Estimated by a model fitted to DFT

ferroelectric orthorhombic HfO2, complex formed by substitutional Si on the Hf site and substitutional Te on the O site; ML-predicted HSE06 hybrid DFT (remark: shallow levels aren't counted); E(2−/0) - E_VBM 5.29 eV